Predictions of a model fitted to DFT (not calculations)

ML-r2SCAN gives TaNbPb (P4/nmm) a free-carrier plasma frequency of 4.6 eV.

ML-r2SCAN predicts that Cs3AuIn6 (Pm-3m) has a free-carrier plasma frequency of 1.3 eV.

ML-r2SCAN predicts that MgInPd6 (P4/mmm) has a free-carrier plasma frequency of 5.3 eV.

ML-r2SCAN gives MgMoAl2 (P4/mmm) a free-carrier plasma frequency of 4.5 eV.

ML-r2SCAN gives Nb2ZnCr2CoPt2 (R-3) a free-carrier plasma frequency of 2.1 eV.

ML-r2SCAN predicts that ThHf3 (P63/mmc) has a free-carrier plasma frequency of 3.7 eV.

ML-r2SCAN predicts that Ca8Sn3GeIr4Pt4 (P1) has a free-carrier plasma frequency of 2.4 eV.

ML-r2SCAN predicts that Ca6Y2Tl3GaNi12 (C2/m) has a free-carrier plasma frequency of 2.6 eV.

ML-r2SCAN predicts that Mg2CoPt9 (P4/mmm) has a free-carrier plasma frequency of 4.7 eV.

ML-r2SCAN gives CuBi20PtSe6 (Pmm2) a free-carrier plasma frequency of 2.7 eV.

ML-r2SCAN gives Ga7Gd (Fm-3m) a free-carrier plasma frequency of 7.3 eV.

ML-r2SCAN gives Mn4V4Zn3Si3SnC (P1) a free-carrier plasma frequency of 1.5 eV.

ML-r2SCAN gives Nb6MoNi (I4/mmm) a free-carrier plasma frequency of 4.6 eV.

ML-r2SCAN gives BaZnIn2 (R-3m) a free-carrier plasma frequency of 3.8 eV.

ML-r2SCAN gives ScTa2Nb6W3 (I-4m2) a free-carrier plasma frequency of 5.1 eV.

ML-r2SCAN predicts that Th3SeS2 (I4/mmm) has a r2SCAN plasma frequency of 5.5 eV.

ML-r2SCAN gives Hf2TiRh5 (Pbam) a free-carrier plasma frequency of 3.1 eV.

ML-r2SCAN predicts that SrBaAl2 (Amm2) has a free-carrier plasma frequency of 2.3 eV.

ML-r2SCAN gives Ca5Pb3 (P6_3/mcm) a free-carrier plasma frequency of 1.9 eV.

ML-r2SCAN gives Zr3Ir (P4/mmm) a free-carrier plasma frequency of 4.6 eV.

ML-r2SCAN predicts that SmPtSr (Cmm2) has a free-carrier plasma frequency of 2.6 eV.

ML-r2SCAN+rVV10 predicts that Mn2CrGe3Te6 (I4mm) has a free-carrier plasma frequency of 1.7 eV.

ML-r2SCAN+rVV10 predicts that Ba7IrAu2SeN3 (P31m) has a free-carrier plasma frequency of 1.1 eV.

ML-r2SCAN predicts that ScRh4Si2 (P4_2/mnm) has a free-carrier plasma frequency of 3.5 eV.

ML-r2SCAN predicts that Ni3Cu2Ge4 (C2/m) has a r2SCAN plasma frequency of 4.9 eV.

ML-r2SCAN predicts that CaScAu2Ga2 (P-6m2) has a free-carrier plasma frequency of 4.4 eV.

ML-r2SCAN gives Ca3Sc6AlNiRh5 (P-6m2) a free-carrier plasma frequency of 2.7 eV.

ML-r2SCAN gives CaMgIn3Fe2Ir6Rh25 (I4/mmm) a free-carrier plasma frequency of 3.3 eV.

ML-r2SCAN predicts that La4ZnAs (P4/mcc) has a free-carrier plasma frequency of 2.5 eV.

ML-r2SCAN+rVV10, from the Fermi surface predicts that NaSn4S5 (Immm) has an average plasma frequency ωp of 2.9 eV.

ML-r2SCAN gives Sc3Ru4Al (P4/mmm) a free-carrier plasma frequency of 5.8 eV.

ML-r2SCAN gives BaCa3Mg3Fe2 (C2/m) a free-carrier plasma frequency of 2.2 eV.